Estimates for ideal, clean interfaces

Compound & Functional & Remark & Interfacial work of separation [J/m²] \\
\hline
Fm-3m Th(100) on P6422 TaSi2(10-10) & ML-r2SCAN+rVV10 & - & 3.18 \\
Pnma HfSi(210)/I4/mcm Mo5Ge3(110) & ML-r2SCAN+rVV10 & - & 3.19 \\
Fm-3m Au(111) on I4/mmm TiAl3(101) & ML-r2SCAN+rVV10 & - & 3.28 \\
Fd-3m YRh2(100)/P63/mmc Zr(0001) & ML-r2SCAN+rVV10 & - & 4.09 \\
Pnma NdBO3(101)/Pca21 ZrO2(100) & ML-r2SCAN+rVV10 & - & 1.65 \\
R-3c PrAlO3(11-20)/R3c BiAlO3(11-20) & ML-r2SCAN+rVV10 & - & 3.66 \\
P-31m Ta2N(0001) on P42/mnm MgSb2O6(101) & ML-r2SCAN+rVV10 & this method failed a lab check: work of separation & 4.1 \\
P42/nmc HfO2(101)/Pnnm FeAs2(001) & ML-r2SCAN+rVV10 & - & 1.1 \\
R-3m B6P(01-12)/I41/amd BaCu2O2(100) & ML-r2SCAN+rVV10 & - & 2.51 \\
Pm-3m YZn(110)/Cmc21 Si2N2O(100) & ML-r2SCAN+rVV10 & this method failed a lab check: work of separation & 3.32 \\
Pnma NiGe(101)/P-6m2 LiPd(10-10) & ML-r2SCAN+rVV10 & - & 3.02 \\
P63/mmc Hf(10-11) on Pa-3 PtAs2(100) & ML-r2SCAN+rVV10 & this method failed a lab check: work of separation & 3.69 \\
F-43m AlAs(110) on Pnma SrY2O4(001) & ML-r2SCAN+rVV10 & - & 1.12 \\
C2/m Ni3Sn4(001) on P-3m1 SiTe2(0001) & ML-r2SCAN+rVV10 & - & 0.99 \\
P-62m Pt2Ge(10-10)/Pm-3m TmIn3(111) & ML-r2SCAN+rVV10 & - & 2.79 \\
R3m MoS2(0001)/P63mc AlN(0001)B & ML-r2SCAN+rVV10 & - & 0.68 \\
P6422 TaSi2(10-11)/Fm-3m Co2FeAl(111) & ML-r2SCAN+rVV10 & - & 4.88 \\
Pm-3m ScPt(111) on I222 Ag2BaSnSe4(010) & ML-r2SCAN+rVV10 & this method failed a lab check: work of separation & 1.89 \\
P63/mmc Pt2Si3(0001) on P63/mcm Hf5Si3(0001) & ML-r2SCAN+rVV10 & - & 3.66 \\
Pm-3m PrCd(100)/P63/mcm Hf5Al3N(10-10) & ML-r2SCAN+rVV10 & - & 2.47 \\
P63/mmc Ta2GaC(0001)/R-3c LaAlO3(11-20) & ML-r2SCAN+rVV10 & this method failed a lab check: work of separation & 2.03 \\
La(111) on N-ended TaN(10−12) (tungsten carbide structure) & ML-r2SCAN+rVV10 & this method has passed no lab check, and failed one on pairs that react & 3.26 \\
Pnnm Pd2B(010)/Cmcm V2B3(111) & ML-r2SCAN+rVV10 & - & 3.2 \\
P63/mmc NiAs(10-10) on Pmmn Ag3Sn(100) & ML-r2SCAN+rVV10 & - & 1.34 \\